{"formula": "ordered BaIn₂Ga₁.₅Al₀.₅", "sg": "#115", "xc": "ML-r2SCAN meta-GGA", "CIE 1976 lightness": 81.9}
{"formula": "Mn1 O1 Rh1 Zn1", "sg": "#119", "xc": "ML-r2SCAN meta-GGA", "CIE 1976 lightness": 74.0}
{"formula": "Fe3 Pd1 Sr2", "sg": "#191", "xc": "ML-r2SCAN meta-GGA", "CIE 1976 lightness": 75.5}
{"formula": "La6Ni9SbAs2", "sg": "P-3m1", "xc": "ML-r2SCAN meta-GGA", "CIE 1976 lightness": 76.2}
{"formula": "Ge1 Ni3 Sr2", "sg": "#25", "xc": "ML-r2SCAN meta-GGA", "CIE 1976 lightness": 76.7}
{"formula": "Hf4 Mo1 P1", "sg": "#124", "xc": "ML-r2SCAN meta-GGA", "CIE 1976 lightness": 77.7}
{"formula": "Ga1 Nb14 Os1", "sg": "#123", "xc": "ML-r2SCAN meta-GGA", "CIE 1976 lightness": 83.3}
{"formula": "Ru3 Zn1", "sg": "#12", "xc": "ML-r2SCAN meta-GGA", "CIE 1976 lightness": 86.3}
{"formula": "Ni4 Pd2 Pt1", "sg": "#65", "xc": "ML-r2SCAN meta-GGA", "CIE 1976 lightness": 86.5}
{"formula": "Ga3 Te1", "sg": "#59", "xc": "ML-r2SCAN+rVV10", "CIE 1976 lightness": 89.6}
{"formula": "Ti5Al5Fe2Pt2Au2", "sg": "Cm", "xc": "ML-r2SCAN meta-GGA", "CIE 1976 lightness": 77.9}
{"formula": "Al5 Ca2 Mg2 P1 Pt10", "sg": "#6", "xc": "ML-r2SCAN meta-GGA", "CIE 1976 lightness": 79.8}
{"formula": "Al5 Rh1 Ru2", "sg": "#146", "xc": "ML-r2SCAN meta-GGA", "CIE 1976 lightness": 73.9}
{"formula": "Cu2 Ge1 Se4", "sg": "#121", "xc": "ML-r2SCAN+rVV10", "CIE 1976 lightness": 44.2}
{"formula": "HfZr2Cu", "sg": "P4/mmm", "xc": "ML-r2SCAN meta-GGA", "CIE 1976 lightness": 82.0}
{"formula": "Mg6 Pd1 Zn2", "sg": "#71", "xc": "ML-r2SCAN meta-GGA", "CIE 1976 lightness": 92.5}
{"formula": "Ga1 Pt4 Rh3", "sg": "#12", "xc": "ML-r2SCAN meta-GGA", "CIE 1976 lightness": 88.2}
{"formula": "TcAl6", "sg": "Cmcm", "xc": "ML-r2SCAN meta-GGA", "CIE 1976 lightness": 79.4}
{"formula": "Ag2GaSiSe4", "sg": "I-4", "xc": "ML-r2SCAN+rVV10", "CIE 1976 lightness": 55.8}
{"formula": "ZnAu4Al", "sg": "C2/m", "xc": "ML-r2SCAN meta-GGA", "CIE 1976 lightness": 86.2}
{"formula": "Al4 Cu2 La1 Ni1", "sg": "#166", "xc": "ML-r2SCAN meta-GGA", "CIE 1976 lightness": 76.6}
{"formula": "ScHf3Ru4", "sg": "R-3m", "xc": "ML-r2SCAN meta-GGA", "CIE 1976 lightness": 75.8}
{"formula": "Li1 Nb1 Ni1 Zn1", "sg": "#99", "xc": "ML-r2SCAN meta-GGA", "CIE 1976 lightness": 77.1}
{"formula": "Ag4 La1 Zn5", "sg": "#123", "xc": "ML-r2SCAN meta-GGA", "CIE 1976 lightness": 88.0}
{"formula": "Zr2Cu4Ga3Ge", "sg": "P-4m2", "xc": "ML-r2SCAN meta-GGA", "CIE 1976 lightness": 77.2}
{"formula": "Al11 Ca1 Cr1", "sg": "#12", "xc": "ML-r2SCAN meta-GGA", "CIE 1976 lightness": 87.6}
{"formula": "Cd4 Fe32 La9 Y3", "sg": "#183", "xc": "ML-r2SCAN meta-GGA", "CIE 1976 lightness": 79.3}
{"formula": "Al3 Au2 Sn3", "sg": "#25", "xc": "ML-r2SCAN meta-GGA", "CIE 1976 lightness": 85.5}
{"formula": "Mg5 Tl3", "sg": "#193", "xc": "ML-r2SCAN meta-GGA", "CIE 1976 lightness": 91.1}
{"formula": "LaMgAu2Ga", "sg": "Fddd", "xc": "ML-r2SCAN meta-GGA", "CIE 1976 lightness": 80.1}
{"formula": "Br4 Ca4 Te1", "sg": "#63", "xc": "ML-r2SCAN+rVV10", "CIE 1976 lightness": 35.0}
{"formula": "Ca1 Ir2 Mg5", "sg": "#71", "xc": "ML-r2SCAN meta-GGA", "CIE 1976 lightness": 81.9}